Machine-learning estimates, not calculations

P63/mmc Tb(10-10) on I4/mcm TiSb2(110) by surrogate r2SCAN+rVV10 → ideal work of separation 2.67 J m⁻²
hexagonal BaAg5(11-21)/wurtzite-derived Zn2PN3(100) interface by surrogate r2SCAN+rVV10 (remark: this method failed a lab check: work of separation) → ideal work of separation 1.19 J m⁻²
orthorhombic BaPd(010)/rhombohedral NaRhO2(0001) interface by surrogate r2SCAN+rVV10 (remark: this method failed a lab check: work of separation) → ideal work of separation 0.94 J m⁻²
hexagonal Ti(10-10)/orthorhombic Co2Si(100) interface by surrogate r2SCAN+rVV10 → ideal work of separation 6.07 J m⁻²
Pb(001) on Zr-ended Zr2SnC(0001) (211 MAX structure) by surrogate r2SCAN+rVV10 (remark: this method has passed no lab check, and failed one on pairs that react) → ideal work of separation 2.54 J m⁻²
CrB-type NiB(010)/thortveitite-type Lu2Si2O7(010) interface by surrogate r2SCAN+rVV10 (remark: this method failed a lab check: work of separation) → ideal work of separation 0.96 J m⁻²
fcc Au(110)/β-TeO3(01-12) interface by surrogate r2SCAN+rVV10 (remark: this method failed a lab check: work of separation) → ideal work of separation 1.77 J m⁻²
anti-ThCr2Si2-type Gd2BiO2(101)/monoclinic Nb2Se3(10-1) interface by surrogate r2SCAN+rVV10 → ideal work of separation 0.88 J m⁻²
Fm-3m Ni(100) on I41/amd TiO2(112) by surrogate r2SCAN+rVV10 (remark: this method failed a lab check: work of separation) → ideal work of separation 1.54 J m⁻²
hexagonal SrPd5(10-10)/rhombohedral SrSn2As2(0001) interface by surrogate r2SCAN+rVV10 → ideal work of separation 2.17 J m⁻²
cubic Ir(100)/orthorhombic BaTiO3(010) interface by surrogate r2SCAN+rVV10 (remark: this method failed a lab check: work of separation) → ideal work of separation 1.67 J m⁻²
orthorhombic Sc2S3(001)/cubic InP(110) interface by surrogate r2SCAN+rVV10 → ideal work of separation 0.64 J m⁻²